Machine-learning estimates, not calculations

baddeleyite-type HfO2, Mg on Hf's site next to P on O's site; ML-estimated HSE06; defect-pair binding energy for Mg_Hf(-2) + P_O(+3) → Mg_Hf–P_O(+1) 2.98 eV